ML estimates for real and hypothetical materials (not simulated directly):

Crystal	Space group	Functional	Remark	Result
KSrNb2O5F	P4/mmm	ML-r2SCAN, from the Fermi surface	-	⟨ħω_p⟩ 4.05 eV
film of Ni3Ir on hafnium oxide	-	ML-r²SCAN	a learned potential made the glass	unrelaxed work of separation 2.09 J/m2